melt-quenched amorphous Si$_{0.46}$La$_{0.42}$Sr$_{0.12}$O$_{1.67}$ / ML-r2SCAN (remark: a learned potential made the glass) / formation energy per atom (ΔE$_f$): -3.36 eV atom⁻¹